Surrogate-model predictions

monoclinic HfO2, complex of Nb substituting for Hf and Ti replacing a Hf atom by surrogate HSE06 -> energy lowering upon pairing, Nb_Hf(+1) + Ti_Hf(-1) → Nb_Hf–Ti_Hf(0) 0.34 eV
wurtzite GaN in P63mc, extra, interstitial N atom beside As substituting for Ga by ML-predicted HSE06 -> binding energy (positive if they attract) (As_Ga(+2) + N_i(0) → As_Ga–N_i(+2)) 0.45 eV
α-quartz SiO2, Ca-on-Si substitution and the Si vacancy side by side by ML-HSE06 -> binding energy (positive if they attract) (Fermi level at the valence band's top) 4.36 eV
4H-SiC in P63mc, gallium at a silicon site next to a lithium atom at an interstitial site by ML-estimated HSE06 -> binding energy (positive if they attract) (Fermi level at the valence band's top) 0.55 eV
wurtzite AlN, As on N's site next to N on Al's site by ML-HSE06 -> binding energy of the complex formed via As_N(+2) + N_Al(+2) → As_N–N_Al(+4) 1.34 eV
α-Al2O3, extra H atom between lattice sites adjacent to Sn at a site normally held by Al by ML-HSE06 -> pair binding energy at total charge -1 1.2 eV